Surrogate-model predictions

* InP (indium monophosphide) [F-43m], Mo_i migration, zinc-blende, q = +1: ML-predicted r²SCAN migration barrier 0.98 eV